BaNaAg2 [Pmma], (001) surface; an ML model of the study of adsorption in HSE06 (starting from r2SCAN's structures); adsorption energy of O by HSE06: -0.74 eV
(0001)-oriented ε-tantalum nitride surface [P-62m, No. 189]; an ML model of the study of adsorption in HSE06 (starting from r2SCAN's structures); adsorption energy of H by HSE06: -1.35 eV